Values estimated by a neural network (not calculations).

- Zr (space group P63/mmc), dilute Cr solute: ML-r²SCAN enthalpy of solution from the pure element 0.77 eV
- interface of Si1−xGex (x = 0.25) with GaP1−xSbx (x = 0.3125) on a (001) Si0.5Ge0.5 substrate: ML-HSE06 + SOC (remark: this method failed a lab check) Ec(GaP0.6875Sb0.3125) - Ec(Si0.75Ge0.25) 0.55 eV
- monoclinic La4GaN5 (space group P21/c): ML-r2SCAN+rVV10 B0 121 GPa
- FeAl on Si(111): ML-r2SCAN with HSE06 band edges (remark: this method failed a lab check) electron injection barrier 0.40 eV
- rhombohedral Ba2Y3Zn31Si6 (space group R-3): ML-r²SCAN predicted energy gap 0.00 eV
- Hf2Sc3Bi3Ir2Pd2 (space group P2/m): ML-PBEsol + SOC resistivity ρ at 300 K 45.1 uOhm cm
- cubic La (100)/orthorhombic BiInO3 (100), fit 3: ML-r2SCAN+rVV10 with HSE06 band edges (remark: this method failed a lab check) electron injection barrier 1.29 eV
- monoclinic Cs2ZrS2TeO12 (space group C2/m): ML-HSE predicted energy gap 4.89 eV
- monoclinic N14H20O3Te (space group C2): ML-r2SCAN+rVV10 effective mass of electrons 3.7 mₑ
- orthorhombic ZrHf2(111) surface (space group Cmcm): ML-r²SCAN E_vac − EF 3.96 eV
- trigonal Ti3C2N(01-13) surface (space group P-3m1): ML-r²SCAN E_vac − EF 3.72 eV
- hexagonal Ba4OI6 (space group P63mc): ML-r2SCAN and r2SCAN+rVV10 optical dielectric constant 3.83